# Approximate values from a learned model for materials that may not exist (not first-principles results)

Calculations on SrRuGa2 [No. 166] with ML-r2SCAN yield a reflectance (650 nm) of 58.1 %.

Calculations on Ni9Ir2PdPt2 [No. 42] with ML-r2SCAN yield a reflectance (650 nm) of 71.0 %.

Calculations on SrLa8Zr7N16 [No. 166] with ML-r2SCAN yield a reflectance (650 nm) of 13.7 %.

With ML-r2SCAN, we obtain for Al4Co6Mo5 [No. 174] a reflectance (650 nm) of 58.7 %.